According to ML-r2SCAN+rVV10, EuGeSe2 (Pmc21) has a minimum lattice contribution to the thermal conductivity of 0.497 W/m-K.

At the ML-DFT (r2SCAN) level, tetragonal AuIrGa4 (P4/mmm) (remark: probably metallic, and in good metals electrons carry most of the heat) shows a minimum lattice contribution to the thermal conductivity of 0.506 W/m-K.

At the ML-DFT (r2SCAN) level, tetragonal AgPt4Sr2Ge3 (P-4m2) (remark: probably metallic, and in good metals electrons carry most of the heat) shows a minimum lattice contribution to the thermal conductivity of 0.467 W/m-K.

At the ML-DFT (r2SCAN) level, monoclinic IrSnCa2O6 (P21/c) shows a minimum lattice contribution to the thermal conductivity of 1.40 W/m-K.

According to ML-DFT (r2SCAN), tetragonal In8ZnSc2 (P4/mmm) (remark: probably metallic, and in good metals electrons carry most of the heat) has a minimum lattice contribution to the thermal conductivity of 0.429 W/m-K.

According to ML-DFT (r2SCAN), tetragonal Ga4IrYSi2 (P4/mmm) (remark: probably metallic, and in good metals electrons carry most of the heat) has a minimum lattice contribution to the thermal conductivity of 0.690 W/m-K.

At the ML-DFT (r2SCAN) level, tetragonal In2Ti3 (P4/m) (remark: probably metallic, and in good metals electrons carry most of the heat) shows a minimum lattice contribution to the thermal conductivity of 0.825 W/m-K.

According to ML-DFT (r2SCAN), orthorhombic GeAl (Cmcm) (remark: probably metallic, and in good metals electrons carry most of the heat) has a minimum lattice contribution to the thermal conductivity of 0.819 W/m-K.

According to ML-DFT (r2SCAN), orthorhombic Ga5Ru2Sc5 (Immm) (remark: probably metallic, and in good metals electrons carry most of the heat) has a minimum lattice contribution to the thermal conductivity of 0.95 W/m-K.

According to ML-DFT (r2SCAN), tetragonal AlPt6Sc (P4/mmm) (remark: probably metallic, and in good metals electrons carry most of the heat) has a minimum lattice contribution to the thermal conductivity of 0.84 W/m-K.

According to ML-DFT (r2SCAN), tetragonal RhNiBaSbAs (P4/nmm) (remark: probably metallic, and in good metals electrons carry most of the heat) has a minimum lattice contribution to the thermal conductivity of 0.598 W/m-K.

According to ML-DFT (r2SCAN), cubic AlFeSc2 (Fm-3m) (remark: probably metallic, and in good metals electrons carry most of the heat) has a minimum lattice contribution to the thermal conductivity of 0.99 W/m-K.

According to ML-DFT (r2SCAN), NiZn2 (Fd-3m) (remark: probably metallic, and in good metals electrons carry most of the heat) has a minimum lattice contribution to the thermal conductivity of 1.05 W/m-K.

According to ML-DFT (r2SCAN), cubic BeY (Pm-3m) (remark: probably metallic, and in good metals electrons carry most of the heat) has a minimum lattice contribution to the thermal conductivity of 0.88 W/m-K.

At the ML-DFT (r2SCAN) level, monoclinic RuY8Si7O28 (Cm) shows a minimum lattice contribution to the thermal conductivity of 1.45 W/m-K.

At the ML-DFT (r2SCAN) level, MoZn2 (Cmcm) (remark: probably metallic, and in good metals electrons carry most of the heat) shows a minimum lattice contribution to the thermal conductivity of 1.10 W/m-K.